{"formula": "a-Ge43Te36S21 (at.%)", "xc": "ML-r²SCAN", "remark": "a learned potential made the glass", "ε(0)": 22.2}
{"formula": "orthorhombic Mo2Be3 (170) surface", "sg": "Cmcm, no. 63", "xc": "ML-r²SCAN", "electron work function [eV]": 4.78}
{"formula": "hexagonal BiAuSc2O6", "sg": "P-62c, no. 190", "xc": "ML-r2SCAN+rVV10", "bulk modulus B [GPa]": 151}
{"formula": "BaSiF6(10-10) [R-3m] grown on NaScO2(10-14) [R-3m]", "xc": "ML-r2SCAN+rVV10", "remark": "this method failed a lab check", "interfacial work of separation [J/m²]": 0.48}
{"formula": "orthorhombic La3Te (112) surface", "sg": "Cmcm, no. 63", "xc": "ML-r²SCAN", "electron work function [eV]": 2.88}
{"formula": "hexagonal SrFe4N12", "sg": "P63, no. 173", "xc": "ML-HSE06", "estimated bandgap [eV]": 0.04}
{"formula": "ZrAlFe", "sg": "Imma", "case": "Fe migration by the interstitial mechanism, path: the easiest", "xc": "ML-r2SCAN on a learned potential's paths", "migration energy barrier [eV]": 0.63}
{"formula": "a-Ge12Sb11Te74Se3 (at.%)", "xc": "ML-r²SCAN", "remark": "a learned potential made the glass", "ε(0)": 34.9}